Estimates for ideal, clean interfaces

Pnma MoGe2(101) on P-6m2 ZrTe(11-20) / estimated r2SCAN+rVV10 / interfacial work of separation 1.93 J/m^2
B27-TiB(101)/cubic SrMg(100) interface / estimated r2SCAN+rVV10 / interfacial work of separation 2.45 J/m^2
perovskite Ti3AlC(111)/tetragonal WSi2(101) interface / estimated r2SCAN+rVV10 / interfacial work of separation 3.95 J/m^2
P21/c MoO2(10-1) on Pnnm CrB4(001) / estimated r2SCAN+rVV10 / interfacial work of separation 3.21 J/m^2
P63/mmc C(0001) on Fd-3m ScNi2(100) / estimated r2SCAN+rVV10 / interfacial work of separation 1.13 J/m^2
L12 NbIr3(110)/trigonal Se(10-10) interface / estimated r2SCAN+rVV10 (remark: this method failed a lab check: work of separation) / interfacial work of separation 3.39 J/m^2
cubic Co2MnSi(111)/tetragonal Nb4O5(201) interface / estimated r2SCAN+rVV10 / interfacial work of separation 2.8 J/m^2
hexagonal NbN(10-10)/cubic CoCr2O4(110) interface / estimated r2SCAN+rVV10 (remark: this method failed a lab check: work of separation) / interfacial work of separation 1.56 J/m^2
cubic ScSe(100)/monoclinic As2Te3(001) interface / estimated r2SCAN+rVV10 (remark: this method failed a lab check: work of separation) / interfacial work of separation 0.74 J/m^2
rhombohedral Ni3Se2(10-11)/B2 YAg(100) interface / estimated r2SCAN+rVV10 / interfacial work of separation 3.04 J/m^2
tetragonal Ta3B2(100)/hexagonal YCu5(10-10) interface / estimated r2SCAN+rVV10 / interfacial work of separation 3.4 J/m^2
Al2SiO5(101)–Al(111) interface / estimated r2SCAN+rVV10 (remark: this method failed a lab check: a work of adhesion's change between two substrates) / interfacial work of separation 0.89 J/m^2